Surrogate-model predictions

| compound | symmetry | system | functional | result |
|---|---|---|---|---|
| β-Ga2O3 | - | Fe_Ga-Cr_i pair | ML-predicted HSE06 | fixed-charge binding energy (q = +2) 0.11 eV |
| diamond cubic Si | - | pair made of Cl at an interstitial site and a substitutional vanadium impurity | ML-estimated HSE06 | pairing energy for vanadium<sub>Si</sub><sup>+1</sup> + Cl<sub>i</sub><sup>+1</sup> → (vanadium<sub>Si</sub>-Cl<sub>i</sub>)<sup>+2</sup> (positive means attraction) 0.39 eV |
| monoclinic HfO2 | P21/c | P on O's site next to interstitial K | surrogate HSE06 | charge-neutral pair binding energy 3.75 eV |
| diamond-cubic Ge | Fd-3m | nearest-neighbour configuration of a single Si atom replacing Ge and Zn on the Ge sublattice | ML-predicted HSE06 | binding energy (positive if they attract) (between neutral defects) -0.05 eV |
| wurtzite AlN | - | nearest-neighbor pair of a H_i interstitial and substitutional W on the Al sublattice | ML-predicted HSE06 | fixed-charge binding energy (q = -2) 0.29 eV |
| 4H-SiC | - | nearest-neighbor pair of Ti replacing a Si atom and N on the Si site | surrogate HSE06 | reaction energy gain for N_Si(-1) + Ti_Si(0) → N_Si–Ti_Si(-1) 0.68 eV |